{"formula": "Al2Mg8NSb4Zn2", "sg": "#4", "xc": "ML-r2SCAN", "ωp [eV]": 2.29}
{"formula": "F7FePb", "sg": "#4", "xc": "ML-r2SCAN", "hole mass [mₑ]": 5.3}
{"formula": "Ba2Ir9Al3", "sg": "C2/c", "case": "(10-1) surface", "xc": "ML-r2SCAN", "workfunction [eV]": 3.12}
{"formula": "VPd3/CdSe(0001) interface", "xc": "ML-r2SCAN with HSE06 band edges", "remark": "this method failed a lab check", "n-type SBH [eV]": -0.18}
{"formula": "C2In2NNi3Ti4", "sg": "#12", "xc": "ML-r2SCAN", "estimated energy gap [eV]": 0.00}
{"formula": "amorphous As12Te12Se53S23", "xc": "ML-r2SCAN+D3", "remark": "a learned potential made the glass", "formation energy per atom [eV atom⁻¹]": 0.06}
{"formula": "IMo2NaO6", "sg": "#5", "case": "(100) surface plane, from the bulk band edges", "xc": "ML-HSE06", "ionization potential [eV]": 6.87}
{"formula": "monolayer MoTe2 supported on VTe2", "xc": "ML-r2SCAN+rVV10", "unrelaxed work of adhesion [J m⁻²]": 0.31}
{"formula": "Ca24Hf3O32Si", "sg": "#221", "xc": "ML-r2SCAN", "bulk modulus B [GPa]": 116}
{"formula": "Cs4H10Mg3", "sg": "#64", "case": "substitutional Tb impurity at the Mg site (TbMg)", "xc": "ML-r2SCAN with HSE06 band edges", "remark": "further charges may be stable; 4f levels left out", "donor level (+/0) above Ev [eV]": 3.04}
{"formula": "Li3NbO4", "sg": "P-1", "xc": "ML-r2SCAN and r2SCAN+rVV10", "high-frequency dielectric constant": 3.78}
{"formula": "K4CaCu2HgF12", "sg": "P-1", "xc": "ML-r2SCAN", "r2SCAN high-frequency relative permittivity": 2.39}
{"formula": "YF3(111) (β-YF3 type) covered by Pt(001)", "xc": "ML-r2SCAN+rVV10 with HSE06 band edges", "n-type SBH [eV]": 5.18}
{"formula": "Al21O45Ru7Sc2", "sg": "#13", "xc": "ML-r2SCAN", "rigidity modulus [GPa]": 115}
{"formula": "AsGa3Te3", "sg": "#8", "xc": "ML-r2SCAN+rVV10", "static relative permittivity": 14.1}
{"formula": "HfO2 covered by crystalline LuTa", "xc": "ML-r2SCAN", "remark": "a learned potential made the glass", "unrelaxed W_sep [J m⁻²]": 4.10}
{"formula": "YSe/6H-SiC(000-1) interface", "xc": "ML-r2SCAN", "γ_int [J m⁻²]": 1.48}
{"formula": "amorphous Sb67Sc33 oxynitride with 29% N", "xc": "an ML model of a learned potential", "mass density (ρ) [g cm⁻³]": 4.88}
{"formula": "Nb in Co at 600 K", "xc": "ML-r2SCAN", "segregation free energy at grain boundaries (ΔF_seg) [eV]": -0.55}
{"formula": "As2BaPd3", "sg": "#2", "xc": "ML-r2SCAN", "rigidity modulus [GPa]": 26.3}
{"formula": "HfNi2Ga/Cd2SeTe(110) interface", "xc": "ML-r2SCAN with HSE06 band edges", "remark": "this method failed a lab check", "n-type SBH [eV]": -0.29}
{"formula": "Ta4WS10", "sg": "Cm", "xc": "ML-r2SCAN+rVV10", "estimated energy gap [eV]": 0.00}
{"formula": "barium tetratitanate (BaTi4O9)", "sg": "#150", "xc": "ML-r2SCAN", "remark": "without LO-TO splitting", "highest optical phonon frequency at Γ [1/cm]": 853}
{"formula": "Ga2S4SeZn2", "sg": "#156", "xc": "ML-HSE06", "high-frequency dielectric constant": 5.66}